{"formula": "V₂MgCu₂S₈", "sg": "P2₁/c, monoclinic", "xc": "ML-HSE", "electronic contribution to the dielectric constant": 7.52}
{"formula": "Li₉Be₃B₁₁O₂₄", "sg": "R3, rhombohedral", "xc": "ML-r²SCAN", "electronic contribution to the dielectric constant": 2.53}
{"formula": "W₂AgTiNdCs₆O₁₃", "sg": "P4/nmm, tetragonal", "xc": "ML-r²SCAN", "electronic contribution to the dielectric constant": 3.59}
{"formula": "C12H7Cl4NO2S", "sg": "P-1", "xc": "ML-GGA-PBEsol", "electronic contribution to the dielectric constant": 3.10}
{"formula": "MgBaNF", "sg": "R3m, rhombohedral", "xc": "ML-HSE", "electronic contribution to the dielectric constant": 4.12}
{"formula": "PdMo₃Se₄S₄", "sg": "Pc, monoclinic", "xc": "ML-HSE", "electronic contribution to the dielectric constant": 12.3}
{"formula": "AlBi₂AgS₅", "sg": "C2/m, monoclinic", "xc": "ML-r²SCAN", "electronic contribution to the dielectric constant": 8.9}
{"formula": "LiTmTi2O6", "sg": "Pmc21", "xc": "ML-PBE0", "electronic contribution to the dielectric constant": 4.63}
{"formula": "Ta₃Hf₂Li₃O₁₃", "sg": "Pmmm, orthorhombic", "xc": "ML-HSE", "electronic contribution to the dielectric constant": 4.14}
{"formula": "PuOBr", "sg": "P4/nmm, tetragonal", "xc": "ML-r²SCAN and PBEsol+U", "electronic contribution to the dielectric constant": 5.30}
{"formula": "BiBaS₂F", "sg": "P4/mmm, tetragonal", "xc": "ML-HSE", "electronic contribution to the dielectric constant": 9.3}
{"formula": "Nb₃AgO₈", "sg": "Ibam, orthorhombic", "xc": "ML-r²SCAN", "electronic contribution to the dielectric constant": 6.60}
{"formula": "BaC₂Se₂O₆F₆", "sg": "C2/c, monoclinic", "xc": "ML-r²SCAN and r²SCAN+rVV10", "electronic contribution to the dielectric constant": 2.45}
{"formula": "Ca5ScH4N3", "sg": "Pnma", "xc": "ML-HSE", "electronic contribution to the dielectric constant": 4.55}
{"formula": "RaSnB₂O₆", "sg": "R3̄, rhombohedral", "xc": "ML-HSE", "electronic contribution to the dielectric constant": 2.98}
{"formula": "La2BeAl2O7", "sg": "P-421m", "xc": "ML-HSE", "electronic contribution to the dielectric constant": 3.29}
{"formula": "GaLiP₂Te₆", "sg": "P3̄1c, trigonal", "xc": "ML-r²SCAN and r²SCAN+rVV10", "electronic contribution to the dielectric constant": 12.4}
{"formula": "AcBaTeS₄", "sg": "Pna2₁, orthorhombic", "xc": "ML-r²SCAN and r²SCAN+rVV10", "electronic contribution to the dielectric constant": 7.16}
{"formula": "Cr₂MnIO₈", "sg": "Pc, monoclinic", "xc": "ML-r²SCAN+U and HSE06", "electronic contribution to the dielectric constant": 5.57}
{"formula": "ScGaO3", "sg": "Pna21", "xc": "ML-HSE", "electronic contribution to the dielectric constant": 3.81}
{"formula": "Sr2Ba2P2O", "sg": "C2/c", "xc": "ML-r²SCAN and r²SCAN+rVV10", "electronic contribution to the dielectric constant": 6.63}
{"formula": "InF₃", "sg": "P3̄m1, trigonal", "xc": "ML-r²SCAN", "electronic part of the relative permittivity at the r²SCAN level": 2.19}
{"formula": "Fr₂PO₃F", "sg": "Pnma, orthorhombic", "xc": "ML-r²SCAN", "electronic contribution to the dielectric constant": 2.48}
{"formula": "Y₂Te₂S", "sg": "C2/m, monoclinic", "xc": "ML-HSE", "electronic contribution to the dielectric constant": 7.10}